rhombohedral NaYSe2 (sodium yttrium selenide) [R-3m, no. 166], (10-14) slab
functional: ML-r2SCAN+rVV10
ionisation energy: 5.3 eV

Bi4Te3Se3 [P-31c], (11-24) surface
functional: ML-r2SCAN+D4
ionisation energy: 5.2 eV